Surrogate-model predictions for possibly hypothetical materials:

ML-r2SCAN+rVV10 run on Fm-3m SrSe (100) deposited on I-42d ZnGeP2 (100) (remark: this method failed a lab check) finished: work of separation W_sep = 0.5 J/m²
ML-r2SCAN, quasi-harmonic to first order run on Ca2MgBi2 (P21/c) finished: r2SCAN-calculated average linear thermal expansivity at room temperature = 17 ×10⁻⁶ K⁻¹
ML-r2SCAN+rVV10 run on F-43m AlP (110) deposited on R-3m KPrO2 (0001) (remark: this method failed a lab check) finished: work of separation W_sep = 0.3 J/m²
ML-r2SCAN+rVV10 run on Ga2In3NaSb9Tl (P3m1) finished: predicted electronic band gap = 0.0 eV
ML-r2SCAN run on Ba-Ca-Au compound BaCaAu10 (Pmmm), (013)-oriented surface finished: ΔE_F* (r2SCAN) = -1.7 eV
ML-r2SCAN+rVV10 run on C3H10N10O (P-1) finished: hole effective mass = 11 m₀
ML-HSE06 + spin-orbit coupling run on In0.3125Ga0.6875As0.3125Sb0.6875–AlSb0.5As0.5 heterointerface, (001) orientation, at the in-plane lattice constant of InAs (remark: this method failed a lab check) finished: conduction band offset (AlAs0.5Sb0.5 relative to In0.3125Ga0.6875As0.3125Sb0.6875) = 0.5 eV
ML-HSE06 + spin-orbit coupling run on Hg0.5625Cd0.4375S0.75Se0.25–GaAs heterointerface, (110) orientation, at the in-plane lattice constant of InP (remark: this method failed a lab check) finished: valence band offset (Hg0.5625Cd0.4375S0.75Se0.25 relative to GaAs) = -0.8 eV
ML-r2SCAN run on BaBi(PO4)2 (P-3) finished: hole effective mass = 6 m₀
ML-r2SCAN run on interface between VRh and AlAs (001) finished: interface energy per unit area = 0.5 J/m²
ML-HSE06 run on Sb4Te3Y3 (I-43d), substitutional Zr on the Y site (remark: further charges may be stable) finished: charge-state transition level (+1/0) referenced to the VBM = 0.7 eV
ML-r2SCAN run on TiTa5C4 (titanium tantalum carbide) (C2/m), (11-1)-oriented surface finished: surface energy per unit area = 2.9 J/m²
ML-r2SCAN+rVV10 run on amorphous Mg54Zn20Sn19Ga7 oxide (remark: a learned potential made the glass) finished: formation energy E_f = -2.3 eV per atom
ML-HSE06 run on Pd8Al2Sb (palladium aluminum antimonide) (C2/m) finished: predicted electronic band gap = 0.0 eV
ML-r2SCAN run on Ag8Se6Si (P-1) finished: formation energy = -0.2 eV per atom
ML-r2SCAN with HSE06 band edges run on Sr2SnO4 (strontium tin oxide) (I4/mmm), substitutional N on the O site, at the defect's most favorable μ limit (remark: further charges may be stable) finished: formation energy for EF in the middle of the band gap = 2.6 eV
ML-r2SCAN+rVV10 run on Ca (111)/Na2O (111) interface (remark: this method failed a lab check) finished: work of separation W_sep = 0.4 J/m²
ML-r2SCAN run on HfI3RhSi3Y6 (P3m1), Y and Rh on each other's sites, charge: 0 finished: formation energy of a close antisite pair = 4.1 eV
ML-r2SCAN with HSE06's shift run on a-BYZrOx (B:Y:Zr = 51:27:22) (remark: a learned potential made the glass; this method failed a lab check) finished: predicted E_Tauc = 5.7 eV
ML-r2SCAN+rVV10 run on Pm-3m Fe4N(110) on Cmcm ScGe2(010) (remark: this method failed a lab check) finished: work of separation W_sep = 3.7 J/m²
ML-r2SCAN run on a-Al2O3 covered by Ta3Lu (remark: a learned potential made the glass; this method failed a lab check) finished: eWF = 3.5 eV
ML-r2SCAN+rVV10 run on Pnnm OsAs2(010) on I4/mmm BaO2(110) (remark: this method failed a lab check) finished: work of separation W_sep = 0.5 J/m²
ML-r2SCAN+U run on CdNiSi2O6 (Pc) finished: bulk elastic modulus = 110 GPa
ML-HSE06 run on Ca3Y2SbP3 (C2/c) finished: predicted electronic band gap = 0.5 eV
ML-HSE06 run on CF27Ge4O2Tl4 (Pm) finished: predicted electronic band gap = 2.4 eV
ML-HSE06 run on Am6Fr3LiNa2O12 (P42/mcm) finished: predicted electronic band gap = 1.5 eV
ML-r2SCAN with HSE06 band edges run on HfTi3O8 (P-1), Nb on Hf's site, in the growth that favours it most (remark: further charges may be stable) finished: formation energy for EF in the middle of the band gap = -0.4 eV
ML-r2SCAN run on NiMoP2 (nickel molybdenum phosphide) (P-6m2), (20-21)-oriented surface finished: surface energy per unit area = 1.7 J/m²
ML-r2SCAN run on Na2TiN2 (sodium titanium nitride) (C2/c) finished: predicted electronic band gap = 2.0 eV
ML-HSE06 run on Ba2YAg5S6 (barium yttrium silver sulfide) (P-1) finished: predicted electronic band gap = 2.4 eV
ML-r2SCAN+rVV10 with HSE06 band edges run on Pnma ZrGe (001)/P63/mmc WS2 (0001) stack (remark: this method failed a lab check) finished: Schottky barrier height for electrons = 0.4 eV
ML-r2SCAN+rVV10 run on ZnBeSe2 (Pna21) finished: bulk elastic modulus = 74 GPa